Surrogate-model predictions

{"formula": "Pnma Cr3C2(001) on Cmcm BaPd(010)", "xc": "estimated r2SCAN+rVV10", "work of separation [J/m²]": 1.4}
{"formula": "cubic ScAl3(110)/hexagonal Ru(10-11)", "xc": "estimated r2SCAN+rVV10", "work of separation [J/m²]": 4.4}
{"formula": "P4/mmm FePt(001) on Pm-3m ScF3(100)", "xc": "estimated r2SCAN+rVV10", "remark": "this method failed a lab check: work of separation", "work of separation [J/m²]": 0.6}
{"formula": "Mg(0001) on RuB2(110) (ruthenium diboride structure)", "xc": "estimated r2SCAN+rVV10", "remark": "this method has passed no lab check, and failed one on pairs that react", "work of separation [J/m²]": 2.6}
{"formula": "tetragonal Nd2O2Te(103)/cubic ZrO2(110)", "xc": "estimated r2SCAN+rVV10", "work of separation [J/m²]": 1.3}
{"formula": "cubic HoRh(111)/cubic TaIr3(111)", "xc": "estimated r2SCAN+rVV10", "work of separation [J/m²]": 4}
{"formula": "cubic YRh2(100)/hexagonal Lu(10-10)", "xc": "estimated r2SCAN+rVV10", "work of separation [J/m²]": 4}
{"formula": "tetragonal Zr3Te(110)/cubic CsPbCl3(110)", "xc": "estimated r2SCAN+rVV10", "remark": "this method failed a lab check: work of separation", "work of separation [J/m²]": 1.7}
{"formula": "cubic PbTe(100)/GaSe(0001) (P63/mmc)", "xc": "estimated r2SCAN+rVV10", "work of separation [J/m²]": 0.3}
{"formula": "tetragonal NbIr(100)/cubic ZrRu(110)", "xc": "estimated r2SCAN+rVV10", "work of separation [J/m²]": 4.8}
{"formula": "tetragonal TaMoN(001)/hexagonal Hf5Ge3(10-10)", "xc": "estimated r2SCAN+rVV10", "work of separation [J/m²]": 3.3}
{"formula": "cubic TiN(100)/orthorhombic CaTi2O4(001)", "xc": "estimated r2SCAN+rVV10", "work of separation [J/m²]": 1.8}